{"compound": "Ba2SeS6", "space_group": "P-1", "method": "ML-r2SCAN+rVV10", "modulus of rigidity [GPa]": 13}
{"compound": "amorphous Zn41Sb37Ga22 oxide", "method": "ML-r²SCAN", "remark": "a learned potential made the glass", "static dielectric constant ε_0": 14}